Surrogate-model predictions

ZrIr3(100) on top of CoSi2(110) / ML-predicted r2SCAN+rVV10 / work of separation: 5 J/m^2
Ag(111) on top of Ni2Si(001) / ML-predicted r2SCAN+rVV10 / work of separation: 2.4 J/m^2
WTe2(001) on top of Mo3Ga(111) / ML-predicted r2SCAN+rVV10 / work of separation: 1.8 J/m^2
CoSi(100) on top of Mg(10-10) / ML-predicted r2SCAN+rVV10 / work of separation: 2.2 J/m^2
NiSb(0001) on top of CuAl(001) / ML-predicted r2SCAN+rVV10 / work of separation: 3.1 J/m^2
I-42m Cu2CdSnTe4(101) on P42/mnm SnO2(110) / ML-predicted r2SCAN+rVV10 / work of separation: 1.1 J/m^2
HfO2(001) (baddeleyite structure)/Ba(110) interface / ML-predicted r2SCAN+rVV10 (remark: this method failed a lab check: a work of adhesion's change between two substrates) / work of separation: 1.3 J/m^2
BeTe(111)B on top of CaI2(0001) / ML-predicted r2SCAN+rVV10 / work of separation: 0.1 J/m^2
CuAlS2(110) on top of Sc4C3(110) / ML-predicted r2SCAN+rVV10 / work of separation: 2.4 J/m^2
AgAlS2(101) on top of AlGaAs2(001) [zincblende (100)] / ML-predicted r2SCAN+rVV10 / work of separation: 0.9 J/m^2
K(110) on top of Nb3Ge(110) / ML-predicted r2SCAN+rVV10 / work of separation: 1.2 J/m^2
Na(100) on top of AlSb(100) / ML-predicted r2SCAN+rVV10 (remark: this method failed a lab check: work of separation) / work of separation: 1.2 J/m^2
Nb3Al2C(100) on top of BaSnF6(01-12) / ML-predicted r2SCAN+rVV10 (remark: this method failed a lab check: work of separation) / work of separation: 1.4 J/m^2
Cr(110) on top of YZn(110) / ML-predicted r2SCAN+rVV10 / work of separation: 2.9 J/m^2
Ta2Ni(211) on top of ZrTe(11-20) / ML-predicted r2SCAN+rVV10 / work of separation: 2.9 J/m^2
CsPbCl3(110) on top of AlInAs2(112) [zincblende (110)] / ML-predicted r2SCAN+rVV10 / work of separation: 0.5 J/m^2
Fm-3m SrO(100) on F-43m LiAlSi(100) / ML-predicted r2SCAN+rVV10 / work of separation: 1.5 J/m^2
In(001) on top of SnO2(100) / ML-predicted r2SCAN+rVV10 (remark: this method failed a lab check: work of separation) / work of separation: 1 J/m^2
Sb2Te3(0001) on top of ZnTiO3(0001) / ML-predicted r2SCAN+rVV10 / work of separation: 0.4 J/m^2
ZrGe(001) on top of CoPt(001) / ML-predicted r2SCAN+rVV10 / work of separation: 3.8 J/m^2
TiO(001) on top of Au(100) / ML-predicted r2SCAN+rVV10 / work of separation: 2.4 J/m^2
LaBi(100) on top of TiRe(100) / ML-predicted r2SCAN+rVV10 / work of separation: 2.3 J/m^2
NiSi2(111) on top of NaI(100) / ML-predicted r2SCAN+rVV10 (remark: this method failed a lab check: work of separation) / work of separation: 0.3 J/m^2
LaAsTe(001) on top of RbTmO2(10-11) / ML-predicted r2SCAN+rVV10 / work of separation: 0.6 J/m^2